ML estimates for real and hypothetical materials:

| Formula | Symmetry | Method | Result |
|---|---|---|---|
| GaPb6Pd21Pt7Sn2Ti3 | P1 | ML-r²SCAN | plasma frequency 2.32 eV |
| Cu2PdGeS4 | I-42m | ML-r²SCAN | plasma frequency 2.47 eV |
| Al2FeMgRh4 | P4/mmm | ML-r²SCAN | plasma frequency 4.18 eV |
| In2Co3Al9 | Cmcm | ML-r²SCAN | plasma frequency 3.20 eV |
| Co2Ir3Ni | Cmmm | ML-r²SCAN | plasma frequency 4.84 eV |
| Nb3Pt2Rh3 | Pmmm | ML-r²SCAN | plasma frequency 4.81 eV |
| Cu7GaIn12 | Fm-3m | ML-r²SCAN | plasma frequency 6.42 eV |
| HfTi3OsIr3Sb4 | R3m | ML-r²SCAN | plasma frequency 1.91 eV |
| Ru3ScSi2Ti3 | Ima2 | ML-r²SCAN | plasma frequency 2.51 eV |
| Sr14LaAl7V28Sn23 | R3 | ML-r²SCAN | plasma frequency 0.96 eV |
| BiIn5Se | Pm | ML-r2SCAN+rVV10 | plasma frequency 4.58 eV |
| CaInIrPt | Cmc21 | ML-r²SCAN | plasma frequency 3.68 eV |
| Co6Ge4Sc | P-6m2 | ML-r²SCAN | plasma frequency 1.79 eV |
| Ba5CdAl5 | P-6m2 | ML-r²SCAN | plasma frequency 2.02 eV |
| GaTiZn2 | P4/mmm | ML-r²SCAN | plasma frequency 4.67 eV |
| LaMg6Sn2 | P4/mmm | ML-r²SCAN | plasma frequency 4.27 eV |
| Ag2La4Pd12Zn3 | Cm | ML-r²SCAN | plasma frequency 2.92 eV |
| Y5Au4Ir | P4/mmm | ML-r²SCAN | plasma frequency 5.13 eV |
| Cu35N21NiSe4 | I4/mcm | ML-r2SCAN+rVV10 | plasma frequency 1.82 eV |
| Ca3Al2Ge3 | Pnma | ML-r²SCAN | plasma frequency 0.74 eV |
| Se7Sn5 | C2/m | ML-r2SCAN+rVV10 | plasma frequency 2.04 eV |
| CoZnIn | Pmmm | ML-r²SCAN | plasma frequency 2.12 eV |
| BiHgY | I41/amd | ML-r²SCAN | plasma frequency 2.95 eV |
| In3Ni4Pd4Sb12Sr2 | Pmmm | ML-r²SCAN | plasma frequency 2.94 eV |
| CoPSc | Pnma | ML-r2SCAN, from the Fermi surface | average plasma frequency 1.95 eV |
| Ga9Ir8La6Pt4Si3 | P3m1 | ML-r²SCAN | plasma frequency 2.87 eV |
| Fr2Cs2CuO2 | C2/m | ML-r2SCAN+rVV10 | plasma frequency 1.42 eV |
| HfSe6Sn6Te4W | Cmcm | ML-r2SCAN+rVV10 | plasma frequency 0.82 eV |
| AuBi2Mg | P21/m | ML-r²SCAN | plasma frequency 5.41 eV |
| Al3Ga3Pd5VY | P-3m1 | ML-r²SCAN | plasma frequency 3.66 eV |
| Ag13Ge2 | P-1 | ML-r²SCAN | plasma frequency 5.22 eV |
| Pd3RhY2Zn4 | P-4m2 | ML-r²SCAN | plasma frequency 4.39 eV |